{"formula": "amorphous La57Al22Sb21 oxide", "xc": "ML-HSE", "remark": "a learned potential made the glass", "predicted energy gap including band tails [eV]": 4.7}
{"formula": "orthorhombic GeAlS", "sg": "Pnna, No. 52", "case": "at 300 K", "xc": "ML-r2SCAN+rVV10", "isotope-pure lattice thermal conductivity (LTC) [W/(m·K)]": 15}
{"formula": "(10-12)-oriented hexagonal GdZnIn surface", "sg": "P-62m, No. 189", "xc": "an ML model of the study of adsorption in HSE06 (starting from r2SCAN's structures)", "hybrid-DFT (HSE06) adsorption energy for *Cl [eV]": -2.6}
{"formula": "tetragonal LaIrC2", "sg": "P41, No. 76", "case": "La vacancy (V_La) diffusion, path: the easiest", "xc": "ML-r2SCAN on a learned potential's paths", "migration energy ΔEm [eV]": 2.0}
{"formula": "P-3m1 MgBr2(0001) on R-3m Ge4As2Te7(0001)", "xc": "ML-r2SCAN+rVV10", "remark": "this method failed a lab check", "separation work [J m-2]": 0.2}
{"formula": "monoclinic C7H16B9N", "sg": "Cc, No. 9", "xc": "ML-r2SCAN+rVV10", "effective mass of electrons [m_e]": 9}
{"formula": "hexagonal Re", "sg": "P63/mmc, No. 194", "case": "isolated Mo solute atom", "xc": "ML-r²SCAN", "dissolution energy from the elemental solute [eV]": -0.1}
{"formula": "tetragonal Na2BaSiS4", "sg": "I-42m, No. 121", "xc": "ML-r²SCAN", "electronic dielectric constant": 4.0}